Predictions of a model fitted to DFT for materials that may not exist (not calculations).

## monoclinic Re2Ag3Pd (space group Pm, No. 6)
ML-r2SCAN results
incompressibility: 167 GPa

## Hf4Zr2TiN8 (space group I4/mmm), N migration by the interstitial mechanism, path: the easiest
ML-r2SCAN on a learned potential's paths results
migration energy ΔE_m: 1.4 eV